# Learned estimates of DFT results for possibly hypothetical materials

[ML-r²SCAN] Ba3SrMg4F16 (Cm): mean phonon frequency = 254 cm-1
[ML-r²SCAN] Ag2Al2TeS3 (No. 14): mean phonon frequency = 203 cm-1
[ML-r²SCAN+U] Ba2CMoO6 (No. 225): mean phonon frequency = 394 cm-1
[ML-r²SCAN] Ag2ZnSiS4 (I-42m): mean phonon frequency = 214 cm-1
[ML-r²SCAN+U] BaSc2AgF10 (No. 57): mean phonon frequency = 258 cm-1
[ML-r²SCAN+rVV10] Gd6Te6SeS2 (No. 33): mean phonon frequency = 120 cm-1
[ML-r²SCAN] gadolinium iridate (No. 227): mean phonon frequency = 343 cm-1
[ML-r²SCAN] wurtz-stannite Cu2HgSiSe4: mean phonon frequency = 159 cm-1
[ML-r²SCAN+U] K3Fe4O7 (No. 59): mean phonon frequency = 295 cm-1
[ML-r²SCAN] Th2ScZn2Cu2BO8 (No. 161): mean phonon frequency = 342 cm-1
[ML-r²SCAN+rVV10] ZnSnSbN (Cc): mean phonon frequency = 218 cm-1
[ML-r²SCAN] Ca3Fe3Ge4Ir13 (No. 3): mean phonon frequency = 155 cm-1
[ML-r²SCAN+U] Zr3V4GeF26 (No. 38): mean phonon frequency = 287 cm-1
[ML-r²SCAN] Sc3NiAl2N (No. 44): mean phonon frequency = 260 cm-1
[ML-r²SCAN+rVV10] ZnInAsSe (No. 160): mean phonon frequency = 146 cm-1
[ML-r²SCAN+U] CaOs2O6 (No. 136): mean phonon frequency = 376 cm-1
[ML-r²SCAN] Ga23CoMo4 (No. 194): mean phonon frequency = 154 cm-1
[ML-r²SCAN+U] BaSr3Hg4O12 (No. 1): mean phonon frequency = 268 cm-1
[ML-r²SCAN] Mg3Mo2O9 (No. 11): mean phonon frequency = 396 cm-1
[ML-r²SCAN] SrLa2PtO6 (R3c): mean phonon frequency = 291 cm-1
[ML-r²SCAN] Mn2CuAgS2O2 (No. 156): mean phonon frequency = 227 cm-1
[ML-r²SCAN] sodalite-type Li4Al3Ge3O12Br: mean phonon frequency = 429 cm-1
[ML-r²SCAN] stannite copper zinc silicon selenide: mean phonon frequency = 173 cm-1
[ML-r²SCAN+U] Fe11Sb4Mo2O32 (P-42m): mean phonon frequency = 377 cm-1
[ML-r²SCAN] BYNO (No. 12): mean phonon frequency = 279 cm-1
[ML-r²SCAN] Pd3Ir3O11 (No. 201): mean phonon frequency = 382 cm-1
[ML-r²SCAN+rVV10] CuSb2F12 (P-1): mean phonon frequency = 309 cm-1
[ML-r²SCAN] K8Si2PbO9 (No. 229): mean phonon frequency = 289 cm-1
[ML-r²SCAN] MgMnHfSe4 (Imma): mean phonon frequency = 146 cm-1
[ML-r²SCAN] Fe2BiW2SeBr3O9 (No. 19): mean phonon frequency = 301 cm-1
[ML-r²SCAN] Mg6Se5S (No. 12): mean phonon frequency = 175 cm-1
[ML-r²SCAN] Ta3PbB (No. 221): mean phonon frequency = 214 cm-1